Learned estimates of DFT results for real and hypothetical materials (not simulated directly):

Calculations on cubic ThO2(110) on top of cubic Dy2O3(110) with ML-r2SCAN+rVV10 (remark: this method failed a lab check) yield a work of separation of 3.1 J/m².
Calculations on Sr2CaLu2Cu2O8 (space group Ccc2, no. 37) with ML-DFT-HSE06 yield a predicted band gap of 3.0 eV.
With ML-DFT-r2SCAN, we obtain for Cr7Re2Ag4 (space group P-1, no. 2) a plasma frequency of 2.1 eV.
Calculations on the (102) surface of SrRh4Si3 (space group P4/mmm) with ML-DFT-r2SCAN yield a work function of 3.9 eV.